# Properties predicted by machine learning for known or invented materials (not simulated directly)

ML-r2SCAN+rVV10 run on CeIn2P2 (P63/mmc) finished: mean lattice thermal conductivity with one isotope of each element at 300 K by the Boltzmann equation in r2SCAN = 7.2 W/(m K)
ML-r2SCAN with HSE06's shift run on amorphous Al59Zr30Ta11 oxide (remark: a learned potential made the glass; this method failed a lab check) finished: predicted Tauc gap = 5.18 eV